Estimates, from a fitted model

For each compound: ML-estimated nanoindentation hardness [GPa]; ML-estimated Young's modulus [GPa]; ML-estimated incompressibility [GPa]; ML-estimated Debye θ [kelvin]
SrNi6, 4.01 154 120 370
Tl2Sn(BiS3)2, 0.59 44.2 32 180
CeEuAgO3, 5.2 113 100 290
Ca5Au19O12, 2.21 46.0 77 160
PrNiMoW, 4.88 112 130 220
Li0.04Ag0.96Br (No. 225), 0.137 23.4 38 150
Ti7Al2Ag2, 5.0 150 110 400
ScCo2Pb, 5.2 144 120 310
PtCrAgS3, 2.40 71 77 220
BiB6, 18.9 303 150 640
Li0.1Mg0.9, 0.86 49.5 33 400
Ti0.65Nb0.35C, 31.6 496 260 850
Ni3PdS4, 2.17 110 110 330
EuDyAgS3, 1.94 77 58 240
Pd3Te4, 2.30 69 71 210
ZrBr2 (No. 194), 2.63 52 33 220